Surrogate-model predictions for known or invented materials (not calculations).

With ML-r2SCAN+U and HSE06, we obtain for NiRh2O4 in I41md an electronic permittivity of 6.8.
With ML-HSE06 + SOC, we obtain for the Zn₀.₆₂₅Mg₀.₃₇₅S₀.₅₆₂₅Se₀.₄₃₇₅/SiGe (Ge content 75%) heterojunction, strained to Ge (110) (remark: this method failed a lab check) an electron barrier from the first layer into the second of -0.1 eV.
With an ML model of a learned potential, we obtain for non-crystalline Te-Al-O-N (cation ratio Te:Al = 71:29, N/(N+O) = 0.22) a density of 4.4 g/cm³.
With ML-r2SCAN+rVV10, we obtain for non-crystalline B₀.₃₅Al₀.₃₄Pb₀.₃₁Ox (remark: a learned potential made the glass) a Young's modulus of 47 GPa.
With ML-r2SCAN+U, we obtain for NiAs2O4 in P42/mbc a bulk modulus of 75 GPa.
Calculations on a film of Ti(0001) (P6₃/mmc) on ScPtSb(110) (F4̄3m) with ML-r2SCAN+rVV10 with HSE06 band edges (remark: this method failed a lab check) yield an electron barrier of 0.7 eV.
With ML-r²SCAN, we obtain for MnGeF₆ in P3̄1c a mean electron effective mass of 0.6 electron masses.
With ML-r²SCAN, we obtain for the bismuth silver sulfide Bi₅AgS₈ in I4̄ (remark: without LO-TO splitting) a highest zone-center phonon frequency of 289 cm⁻¹.
Calculations on the cobalt gallium tantalum sulfide CoGaTaS₅ in P6₃mc with ML-r2SCAN+rVV10 (remark: without LO-TO splitting) yield a highest zone-center phonon frequency of 422 cm⁻¹.
Calculations on MoTe₂ monolayer on a ZrTe₂ electrode with ML-r2SCAN+rVV10 with HSE06 band edges (remark: this method failed a lab check) yield an electron barrier of 1.2 eV.
Calculations on a dilute Si solute in Au in P63/mmc with ML-r²SCAN yield a heat of solution from its element of 0.9 eV.
Calculations on the manganese iron silver fluoride MnFe₂Ag₃F₁₈ in Pc with ML-r2SCAN+U and HSE06 yield an electronic permittivity of 3.2.
Calculations on the Nb-Sm-Mg compound Nb₂Sm₃Mg₃ in Immm with ML-r²SCAN yield a plasma frequency of 2.8 eV.
Calculations on the radium copper neptunium selenide Ra₂Cu₂NpSe₅ in C2/m with ML-r²SCAN (remark: without LO-TO splitting) yield a highest zone-center phonon frequency of 208 cm⁻¹.
With ML-r2SCAN and r2SCAN+rVV10, we obtain for Si₃Po₂TeO₃ in C2/c a static dielectric constant of 9.
Calculations on Ni16MgSi7O32 in Cm with ML-r2SCAN+U yield a shear modulus of 80 GPa.